ML-r²SCAN+rVV10 predicts that the (10-1) surface of Y₆GeS₅ (C2/m) has a surface energy γ of 0.9 J/m2.

ML-r²SCAN+rVV10 with HSE06 band edges gives ZrC(100)/GaF₃(0001) (remark: this method failed a lab check) an electron barrier height of 1.5 eV.

ML-r²SCAN+rVV10 predicts that LaEuN₂ (R-3m) has a Drude plasma frequency of 1.4 eV.

ML-DFT-r2SCAN gives Ag and Al on each other's sites in Y2AlGaAg4 (P4mm) (charge: 0) a total energy change on exchanging the positions of two nearby atoms of 0.2 eV.

ML-r²SCAN with HSE06 band edges gives Cl replacing O (ClO) in Sr₃SiO (Imma) (remark: further charges may be stable) a (1+/0) level relative to the valence band maximum of 0.5 eV.

ML-DFT-r2SCAN gives CdInFeO4 (Cmcm) an estimated band-gap energy of 1.1 eV.

ML-DFT-r2SCAN gives Sc₂Si (R3m) a ħω_p (r²SCAN) of 1.5 eV.

ML-r²SCAN+rVV10 with HSE06 band edges gives interstitial O (Oᵢ) in CrNO₃ (C2/m) (remark: further charges may be stable) a (0/1-) level relative to the valence band maximum of 1.9 eV.

ML-HSE06 with spin–orbit coupling gives In₀.₇₅Ga₀.₂₅As₀.₄₃₇₅P₀.₅₆₂₅/Hg₀.₁₈₇₅Zn₀.₅₆₂₅Cd₀.₂₅S₀.₄₃₇₅Se₀.₄₃₇₅Te₀.₁₂₅ on a (110) Ge substrate (remark: this method failed a lab check) an E_c(Hg₀.₁₈₇₅Zn₀.₅₆₂₅Cd₀.₂₅S₀.₄₃₇₅Se₀.₄₃₇₅Te₀.₁₂₅) - E_c(In₀.₇₅Ga₀.₂₅As₀.₄₃₇₅P₀.₅₆₂₅) of -0.2 eV.

ML-DFT-r2SCAN gives a neutral Zn vacancy defect (VZn) in Ca₆Ta₇Zn₅Si₂ (Cmmm) (Zn-rich conditions) a defect formation energy of 1.6 eV.

ML-DFT-r2SCAN gives Sr2Ir2Ge2B (C2/m) an enthalpy of formation of -0.7 eV per atom.

ML-r²SCAN with HSE06 band edges gives Ni2Si on O-terminated diamond(110) (remark: this method failed a lab check) an electron barrier height of 3.7 eV.

ML-DFT-r2SCAN predicts that Gd₂HfO₅ (C2/c) has an average linear thermal expansivity at T = 300 K of 6 ppm/K.

ML-DFT-r2SCAN predicts that the (111) surface of La₄As₃S (P2/c) has a surface energy γ of 0.7 J/m2.

ML-DFT-r2SCAN gives glassy Sc–Ta–O (26.8 at.% Sc, 9.4 at.% Ta and 63.8 at.% O) (remark: a learned potential made the glass) a static relative permittivity ε_r of 21.

ML-DFT-HSE06 gives amorphous Si63Ta27Ti10 oxide (remark: a learned potential made the glass) an estimated E_g (with band tails) of 5.0 eV.